Estimated by a model fitted to DFT

ML-estimated r2SCAN+rVV10 gives K(110)/TiO2(001) (anatase structure) (remark: this method failed a lab check: a work of adhesion's change between two substrates) a work of separation W_sep of 1.23 J/m2. ML-estimated r2SCAN+rVV10 predicts that Pm-3m YZn(100) on Pm-3m MgPd(100) has a work of separation W_sep of 3.62 J/m2. ML-estimated r2SCAN+rVV10 gives a hexagonal Mo2GaC(0001)/cubic NbO(100) stack a work of separation W_sep of 4.73 J/m2. ML-estimated r2SCAN+rVV10 gives Ca(111)/TaSi2(10−11) (C40 structure) (remark: this method has passed no lab check, and failed one on pairs that react) a work of separation W_sep of 2.12 J/m2. ML-estimated r2SCAN+rVV10 predicts that P-6m2 LiPd(10-10) on P63/mmc MnTe(10-10) (remark: this method failed a lab check: work of separation) has a work of separation W_sep of 1.68 J/m2. ML-estimated r2SCAN+rVV10 gives Sr(001)/Li2O(111) (antifluorite structure) (remark: this method failed a lab check: a work of adhesion's change between two substrates) a work of separation W_sep of 0.27 J/m2. ML-estimated r2SCAN+rVV10 predicts that a bcc W(110)/hexagonal Mo2GaC(0001) stack has a work of separation W_sep of 6.01 J/m2. ML-estimated r2SCAN+rVV10 gives Fd-3m YIr2(100) on F-43m CdS(100) (remark: this method failed a lab check: work of separation) a work of separation W_sep of 2.24 J/m2.